Q: What does ML-r2SCAN+U and HSE06 give for rhombohedral Sr4CoRe2O12 [R-3m, #166]?
A: The static k value is 25.1.

Task: estimate the ML-r2SCAN and r2SCAN+rVV10 result for RbNdSe2 [R-3m].
Answer: static k value 11.8

Q: What does ML-r2SCAN+rVV10 give for rhombohedral Pb4SnTe5 [R-3m, #166]?
A: The static k value is 204.

Q: What does ML-DFT (r2SCAN) give for Nb2In2Cu2GeAs2O17 [Imm2]?
A: The static k value is 22.1.

Task: estimate the ML-r2SCAN, with HSE06's ε∞ result for KScSiS4 [P21].
Answer: static k value 9.6

Task: estimate the ML-r2SCANh result for hexagonal Cu2ScSbS4 [P61, #169].
Answer: static k value 18.6

Task: estimate the ML-DFT (r2SCAN) result for triclinic Ra3SrSb2O9 [P-1, #2].
Answer: static k value 20.2

Task: estimate the ML-hybrid DFT (HSE06) result for MgBe2In2N4 [P-3m1].
Answer: static k value 19.2

Task: estimate the ML-r2SCAN and HSE06 result for Y2Cu2O5 [C2/m].
Answer: static k value 15.1

Task: estimate the ML-r2SCAN and PBEsol+U result for cubic CrPSe [P213, #198].
Answer: static k value 18.3

Q: What does ML-DFT (r2SCAN) give for hexagonal Sc3CsSiS7 [P63, #173]?
A: The static k value is 13.5.

Task: estimate the ML-r2SCAN and HSE06 result for monoclinic SrPtAs2O5 [P21, #4].
Answer: static k value 8.6

Q: What does ML-r2SCAN and r2SCAN+rVV10 give for triclinic Na2AlCuTe3 [P1, #1]?
A: The static k value is 9.7.

Q: What does ML-r2SCAN and r2SCAN+rVV10 give for Al9Bi2Sb9 [R-3]?
A: The static k value is 13.4.

Q: What does ML-r2SCAN and r2SCAN+rVV10 give for monoclinic Fr2PbS4 [C2/m, #12]?
A: The static k value is 9.0.

Task: estimate the ML-r2SCAN+U and HSE06 result for triclinic MgMo2O2(AsO4)2 [P1, #1].
Answer: static k value 12.2

Q: What does ML-r2SCAN+U and HSE06 give for triclinic Sr2Fe(BO3)2 [P-1, #2]?
A: The static k value is 10.6.

Q: What does ML-DFT (r2SCAN) give for monoclinic Lu2SnO5 [C2/c, #15]?
A: The static k value is 13.8.

Task: estimate the ML-r2SCAN and r2SCAN+rVV10 result for Si(H2AsO4)(AsO4)·2H2O [P21].
Answer: static k value 5.53

Q: What does ML-DFT (r2SCAN) give for monoclinic BaCaMgSi2O7 [P21, #4]?
A: The static k value is 9.7.

Q: What does ML-hybrid DFT (HSE06) give for monoclinic NaAg7(P2O7)4 [C2, #5]?
A: The static k value is 9.8.

Task: estimate the ML-DFT (r2SCAN) result for rhombohedral Zn6YNb(BO3)6 [R-3, #148].
Answer: static k value 13.0

Task: estimate the ML-hybrid DFT (HSE06) result for InZrTaO6 [P212121].
Answer: static k value 27.6

Task: estimate the ML-DFT (r2SCAN) result for Ca2VWO6 [P21/c].
Answer: static k value 23.8